Surrogate-model predictions

{"compound": "Nb3Te(110) on a LuMg(110) substrate", "method": "surrogate r²SCAN+rVV10", "work per unit area to separate the interface into two free surfaces [J m-2]": 3.27}
{"compound": "Ag(100) on a Pb2OClF(010) substrate", "method": "surrogate r²SCAN+rVV10", "remark": "this method failed a lab check: work of separation", "work per unit area to separate the interface into two free surfaces [J m-2]": 0.46}
{"compound": "WTe2(001) on an YSi(001) substrate", "method": "surrogate r²SCAN+rVV10", "work per unit area to separate the interface into two free surfaces [J m-2]": 0.8}
{"compound": "P6/mmm YSi2(11-20) on R-3m RbDyS2(11-20)", "method": "surrogate r²SCAN+rVV10", "remark": "this method failed a lab check: work of separation", "work per unit area to separate the interface into two free surfaces [J m-2]": 0.82}
{"compound": "TiSi2(010) (Cmcm) on a Nb5N6(10-10) substrate", "method": "surrogate r²SCAN+rVV10", "work per unit area to separate the interface into two free surfaces [J m-2]": 4.34}
{"compound": "Ni3B(001) on a NbTe4(100) substrate", "method": "surrogate r²SCAN+rVV10", "work per unit area to separate the interface into two free surfaces [J m-2]": 1.71}
{"compound": "TiW(111) [bcc (111)] on a CaGa4O7(20-1) substrate", "method": "surrogate r²SCAN+rVV10", "remark": "this method failed a lab check: work of separation", "work per unit area to separate the interface into two free surfaces [J m-2]": 3.77}
{"compound": "LaMg2(100) on a FeCo(110) substrate", "method": "surrogate r²SCAN+rVV10", "work per unit area to separate the interface into two free surfaces [J m-2]": 2.77}
{"compound": "TiIr3(100) on a Hf5Ge3(10-10) substrate", "method": "surrogate r²SCAN+rVV10", "work per unit area to separate the interface into two free surfaces [J m-2]": 5.73}
{"compound": "Im-3m Na(100) on I41/amd BaCu2O2(001)", "method": "surrogate r²SCAN+rVV10", "remark": "this method failed a lab check: work of separation", "work per unit area to separate the interface into two free surfaces [J m-2]": 1.02}
{"compound": "NbGa3(001) on a hexagonal Si3N4(10-10) substrate", "method": "surrogate r²SCAN+rVV10", "remark": "this method failed a lab check: work of separation", "work per unit area to separate the interface into two free surfaces [J m-2]": 2.18}
{"compound": "Cmcm BaPd(111) on P6/mmm YCo5(11-21)", "method": "surrogate r²SCAN+rVV10", "work per unit area to separate the interface into two free surfaces [J m-2]": 2.29}
{"compound": "YCu5(10-10) on a hexagonal C(0001) substrate", "method": "surrogate r²SCAN+rVV10", "work per unit area to separate the interface into two free surfaces [J m-2]": 0.87}
{"compound": "CuAu(101)/MoB(110) interface", "method": "surrogate r²SCAN+rVV10", "remark": "this method has passed no lab check, and failed one on pairs that react", "reversible work per unit area to separate the interface into two free surfaces [J m-2]": 2.81}
{"compound": "Ti2InN(0001) on a CoPt(001) substrate", "method": "surrogate r²SCAN+rVV10", "work per unit area to separate the interface into two free surfaces [J m-2]": 5.79}
{"compound": "Ba2In2O5(100) on a ZnSnAs2(100) substrate", "method": "surrogate r²SCAN+rVV10", "work per unit area to separate the interface into two free surfaces [J m-2]": 3.08}
{"compound": "NbP(001) on a CdSnP2(100) substrate", "method": "surrogate r²SCAN+rVV10", "remark": "this method failed a lab check: work of separation", "work per unit area to separate the interface into two free surfaces [J m-2]": 2.62}
{"compound": "Co2Si(101) on a CaAgP(10-10) substrate", "method": "surrogate r²SCAN+rVV10", "remark": "this method failed a lab check: work of separation", "work per unit area to separate the interface into two free surfaces [J m-2]": 3.07}
{"compound": "Fd-3m LiGa(110) on I4/mmm VNi3(101)", "method": "surrogate r²SCAN+rVV10", "work per unit area to separate the interface into two free surfaces [J m-2]": 3.25}
{"compound": "Al(100) on a bcc W(111) substrate", "method": "surrogate r²SCAN+rVV10", "work per unit area to separate the interface into two free surfaces [J m-2]": 4.42}
{"compound": "Mo(111) on an YAg(111) substrate", "method": "surrogate r²SCAN+rVV10", "work per unit area to separate the interface into two free surfaces [J m-2]": 3.04}
{"compound": "PtGe2(110) on a TiGa3(001) substrate", "method": "surrogate r²SCAN+rVV10", "work per unit area to separate the interface into two free surfaces [J m-2]": 2.28}
{"compound": "Pd2B(010) on a TiH2(101) substrate", "method": "surrogate r²SCAN+rVV10", "work per unit area to separate the interface into two free surfaces [J m-2]": 2.17}
{"compound": "Pd(110) on a RuB2(110) substrate", "method": "surrogate r²SCAN+rVV10", "work per unit area to separate the interface into two free surfaces [J m-2]": 4.1}